Ca2Ag7SnGe7 in Cmmm, neutral Ag vacancy, Ag-rich by ML-r2SCAN meta-GGA -> defect formation enthalpy ΔH_f 0.39 eV
intermetallic Rb₂Au₅In₃ in C2/m by ML-r2SCAN meta-GGA -> incompressibility 44.5 GPa
(11̄0) BaCo(CO₃)₂ surface in P1̄ by ML-r2SCAN meta-GGA -> ionization potential 4.69 eV
Fe(110)/B-terminated VB₂(0001) interface by ML-r2SCAN+rVV10 (remark: this method failed a lab check) -> work of separation 5.05 J/m2
HfTiSi2 in Pmn21, (120) surface by ML-r2SCAN meta-GGA -> work function 4.20 eV
SrMgAs₃O₂N₅ in P2₁/c, nitrogen on the oxygen site (N(O)), at the chemical potential limit most favorable to the defect by ML-r2SCAN with HSE06 band edges (remark: further charges may be stable) -> energy of defect formation with the Fermi level at the gap centre 2.73 eV
amorphous Si₀.₇₂B₀.₂₈O₁.₅₉₄N₀.₁₇₇ by ML-r2SCAN+rVV10 (remark: a learned potential made the glass) -> mass density (ρ) 2.16 g/cm3
Ru(0001)/ZnWO₄(010) interface by ML-r2SCAN+rVV10 (remark: this method failed a lab check) -> work of separation 1.35 J/m2
amorphous Y45Sb37La18 oxide by ML-r2SCAN meta-GGA (remark: a learned potential made the glass) -> estimated E_gap (incl. tail states) 3.39 eV
Ti₃GeN₂ in P6₃/mmc, neutral nitrogen monovacancy (V(N)), N-rich by ML-r2SCAN meta-GGA -> defect formation enthalpy ΔH_f 3.39 eV
amorphous Si₈₁N₁₉ (at.%, density 2.382 g/cm³) by ML-r2SCAN+rVV10 (remark: a learned potential made the glass) -> elastic modulus 129 GPa
interface of LaScO₃ with LaAl₀.₂₅Sc₀.₇₅O₃ on LaScO₃(001) by an ML model of a dielectric-dependent hybrid + spin-orbit coupling (remark: this method failed a lab check) -> valence band discontinuity ΔE_v (positive if higher in LaScO₃) -0.05 eV
strontium copper germanide (SrCu₆Ge₂) in P4/mmm, (112) facet by ML-RPBE -> RPBE adsorption energy of O -0.09 eV
CuMoSbO6 in P42nm by ML-r2SCAN+U -> m_e* 2.42 m_e
film of TaSn₂ on ZnTe(001) by ML-r2SCAN with HSE06 band edges (remark: this method failed a lab check) -> φ_Bn 1.33 eV
intermetallic Ba₆SrZn₄Ga₃ in Cmc2₁ by ML-r2SCAN meta-GGA -> electrical resistivity at 300 K 192 micro-ohm cm